According to ML-r2SCAN meta-GGA, LaS on top of Si(110) has an areal energy density of the interface of 1.06 J m-2.
According to ML-r²SCAN+rVV10, V(110) bonded to Al-ended 211 MAX-type Ti2AlN(0001) (remark: this method failed a lab check) has an ideal work of separation (W_sep) of 4.08 J m-2.
According to ML-HSE06 hybrid DFT, Sc substituting for Y (Sc_Y) in Y4MgSi5O17 in P21/m (remark: further charges may be stable) has a (0/1-) acceptor level above the valence band of 6.22 eV.
At the ML-r2SCAN meta-GGA level, Cu8In11Sc3Ca4 in P42/mcm shows a ΔHf of -0.35 eV per atom.
At the ML-HSE06 hybrid DFT level, Ge22Te7Se2O14 in Pmm2 shows an estimated band gap of 0.76 eV.
At the ML-r2SCAN meta-GGA level, PdB2O4 in P2/c shows a ΔHf of -1.90 eV per atom.
According to ML-HSE06 hybrid DFT, SnZnAl2N4 in P3m1 has a static εr of 10.7.
At the ML model of a learned potential level, amorphous Si0.69Al0.23La0.08O1.85 shows a specific mass of 2.64 g cm⁻³.
At the ML-r²SCAN+rVV10 with HSE06 band edges level, Ti(0001) on Sn-ended CaSnO3(010) (orthorhombic perovskite structure) shows an electron Schottky barrier of 0.56 eV.
At the ML-r²SCAN+rVV10 level, PtSrSb2 in P21/m shows an estimated band gap of 0.00 eV.
According to ML-r²SCAN+rVV10, P4/nmm PrOCl(001) on F-43m GaAs(100), fit 4 (remark: this method failed a lab check) has a separation work of 0.49 J m-2.
According to ML-r²SCAN with hybrid band edges, a-Ta0.6Si0.4O2.3 in contact with Si (remark: a learned potential made the glass; this method failed a lab check) has a conduction band discontinuity (insulator relative to the semiconductor) of 0.91 eV.
At the ML-r²SCAN+rVV10 with HSE06 band edges level, C2/c Ta2O5(100) with a R-3c GaF3(0001) overlayer shows a ΔEv (film relative to the substrate) of -2.80 eV.
According to ML-r2SCAN meta-GGA, PtPd2Mo in I4/mmm has an estimated band gap of 0.00 eV.
At the ML-r²SCAN+U level, TaGaO3 in R-3c shows an estimated band gap of 0.96 eV.
At the ML-r2SCAN meta-GGA level, IrBaKH6 in F-43m shows a me* of 0.76 m_e.